orthorhombic IrF4 (P2_12_12_1, No. 19) by ML-r²SCAN -> stiffness coefficient c11 73 GPa
Ca5MgCd4O10 (C2/m) by ML-r²SCAN+rVV10 -> stiffness coefficient c11 230 GPa